According to ML-r2SCAN+D4, a (2 1 2) slab of LaRuBr₄ (lanthanum ruthenium bromide) (P4/nbm) has an ionization potential (IP) of 5.05 eV.
According to ML-r2SCAN+U+rVV10, the (010) surface of HoLaTeO6 (Cmm2) (remark: 4f levels left out) has an ionization potential (IP) of 6.83 eV.
According to ML-r2SCAN+rVV10, a (1 0 0) slab of Zn₂Sn₂As₃P (C2) has an ionization potential (IP) of 5.11 eV.
According to ML-r2SCAN meta-GGA, a (1 0 1) slab of ZnY₂S₄ (zinc yttrium sulfide) (Pnma) has an ionization potential (IP) of 5.79 eV.
According to ML-r2SCAN meta-GGA, a (10-10) slab of Pb₃AgSiSe₄Br₃ (P6₃) has an ionization potential (IP) of 5.83 eV.
According to ML-r2SCAN meta-GGA, the (100) surface of Sr8As2S5 (P21/c) has an ionization potential (IP) of 3.41 eV.
According to ML-r2SCAN meta-GGA, the (010) surface of BiGaO3 (Fmmm) has an ionization potential (IP) of 5.05 eV.
According to ML-r2SCAN+rVV10, a (1 1 0) slab of MgBeGe₂S₂ (P422) has an ionization potential (IP) of 4.66 eV.